This document contains no calculations or measurements, only machine-learned estimates of what each named method would give. Some random noise has been added.

Question: For one Ag atom in place of a host W atom in the first coordination shell of one Pd atom in place of a host W atom in monolayer WSe2, what is the neutral binding energy (referenced to the two isolated neutral defects, positive if pairing is favoured) in estimated HSE06? Answer: about 1.04 eV.
Within the estimated HSE06 approximation, the defect-defect binding energy for the Cu interstitial paired with an extra Ru atom between lattice sites at nearest-neighbour distance in θ-Al2O3 (remark: all defects neutral) takes the value 0.7 eV.
The sequential binding energy (energy with which the preformed neutral cluster holds one further neutral interstitial) for a complex of one vacancy and two Sn on adjoining lattice sites in Si after capturing the Nb interstitial, according to estimated HSE06, is 1.87 eV.
The estimated HSE06 functional places the neutral-state binding energy for the first-neighbour pair formed by a single S interstitial and the Co-on-Ge substitution in SiGe (F-43m) at 1.3 eV.
What does estimated HSE06 give for the defect-pair binding energy of the nearest-neighbour configuration of Sr at a site normally held by Si and the Cd-on-Si substitution in silicon (remark: all defects neutral)? 1.3 eV.
The estimated HSE06 value of the binding energy (neutral pair relative to its separate neutral parts, positive if bound) for one Fe atom in an interstitial position as a nearest neighbour of the Cu_i defect in SiGe, ordered as zinc blende (the real alloy is random) is about 0.5 eV.
For reference, the estimated HSE06 pair stabilization energy (energy saved by combining two neutral defects into a neutral complex) for one Re atom in place of a host Ti atom and a single H atom replacing O on neighbouring sites in anatase TiO2 is 0.3 eV.
The estimated HSE06 number for the binding energy of Ge with the Nb_i defect sitting right next to a single Y atom replacing Ge (remark: all defects neutral) is about 2.2 eV.
